{"compound": "Ca2La2MgCoTl2", "space_group": "P-4m2", "method": "ML-r2SCAN", "enthalpy of formation [eV atom⁻¹]": -0.3}
{"compound": "CaSc2O4", "space_group": "C2/c", "system": "O_i defect, growth conditions most conducive to defect formation", "method": "ML-r2SCAN with HSE06 band edges", "remark": "further charges may be stable", "defect formation enthalpy with the Fermi energy at midgap [eV]": 1.8}
{"compound": "amorphous SiO2/HfO2 with a mixed-oxide dipole layer (75% Na, 25% Gd)", "method": "ML-r2SCAN", "remark": "a learned potential made the glass; this method failed a lab check; the HfO2 is largely crystalline", "threshold voltage shift [V]": -1.35}
{"compound": "YAl3N4", "space_group": "P-43m", "system": "(210) surface, from the bulk band edges", "method": "ML-HSE06", "E_vac − E_VBM [eV]": 4.8}
{"compound": "Ni3CrSe2Te2", "space_group": "Cmm2", "method": "ML-HSE06", "estimated band gap [eV]": 0.0}
{"compound": "La2Ni3Ga5", "space_group": "Cmc21", "method": "ML-r2SCAN", "bulk resistivity at room temperature [μΩ·cm]": 88}
{"compound": "Al–Mg–Ti–O glass (25.1 at.% Al, 14.9 at.% Mg, 2.5 at.% Ti and 57.5 at.% O)", "method": "an ML model of a learned potential", "ρ [g/cc]": 2.9}
{"compound": "SrHfO3", "space_group": "Pm-3m", "system": "(001)-oriented surface", "method": "ML-r2SCAN+U+rVV10", "γ_surf [J m⁻²]": 1.5}
{"compound": "GaGeAsS glass (atomic ratio Ga:Ge:As:S = 16:41:21:22)", "method": "ML-r2SCAN+rVV10", "remark": "a learned potential made the glass", "ρ [g/cc]": 4.6}
{"compound": "orthorhombic SrCaGe(100)/hexagonal LaSeF(0001) heterojunction", "method": "ML-r2SCAN+rVV10 with HSE06 band edges", "valence-band edge of SrCaGe above that of LaSeF [eV]": 2.1}
{"compound": "Ta2Si contact on diamond(001)", "method": "ML-r2SCAN with HSE06 band edges", "remark": "this method failed a lab check", "n-type Schottky barrier height [eV]": 4.0}
{"compound": "Pt(001)/TaN-terminated ε-Fe2N-type Ta2N(11−21) stack", "method": "ML-r2SCAN+rVV10", "remark": "this method failed a lab check", "W_sep [J m⁻²]": 5.2}
{"compound": "GaP0.375Sb0.625/In0.125Ga0.875As0.75Sb0.25 heterojunction, (001) orientation, at the in-plane lattice constant of In0.9125Al0.0875As", "method": "ML-HSE06 + spin-orbit coupling", "remark": "this method failed a lab check", "conduction-band edge of In0.125Ga0.875As0.75Sb0.25 above that of GaP0.375Sb0.625 [eV]": -0.4}
{"compound": "Ca3Pt2P4", "space_group": "C2/m", "system": "(001)-oriented surface", "method": "ML-PBEsol", "workfunction [eV]": 3.6}
{"compound": "Pd(111)/Al2O3(01−12) (corundum type) stack", "method": "ML-r2SCAN+rVV10", "remark": "this method failed a lab check", "W_sep [J m⁻²]": 1.4}
{"compound": "Sc3ZnGe", "space_group": "Pm-3m", "method": "ML-r2SCAN, quasi-harmonic to first order", "r²SCAN orientation-averaged coefficient of linear thermal expansion at 300 K [ppm/°C]": 12}
{"compound": "Al4AsP3", "space_group": "Amm2", "method": "ML-GW (G0W0 from HSE06)", "estimated band gap [eV]": 2.5}
{"compound": "MnCu8Ga2", "space_group": "P-421m", "method": "ML-r2SCAN", "enthalpy of formation [eV atom⁻¹]": -0.1}
{"compound": "HgZn4Te5", "space_group": "R3m", "system": "(11-20)-oriented surface, from the bulk band edges", "method": "ML-HSE06", "E_vac − E_VBM [eV]": 5.4}
{"compound": "NiHfF7", "space_group": "P21", "method": "ML-r2SCAN", "bulk elastic modulus [GPa]": 54}
{"compound": "Sc3InSn2", "space_group": "C2/c", "method": "ML-r2SCAN", "bulk elastic modulus [GPa]": 72}
{"compound": "InP0.8125Sb0.1875/In0.3125Al0.375Ga0.3125As0.5Sb0.5 heterojunction, (001) orientation, at the in-plane lattice constant of GaSb", "method": "ML-HSE06 + spin-orbit coupling", "remark": "this method failed a lab check", "valence-band edge of InP0.8125Sb0.1875 above that of In0.3125Al0.375Ga0.3125As0.5Sb0.5 [eV]": -0.2}
{"compound": "Ag3MoSe4", "space_group": "I4/mmm", "method": "ML-r2SCAN+rVV10", "plasma frequency ω_p [eV]": 3.2}
{"compound": "CoNiP4", "space_group": "P-1", "method": "ML-r2SCAN", "enthalpy of formation [eV atom⁻¹]": -0.4}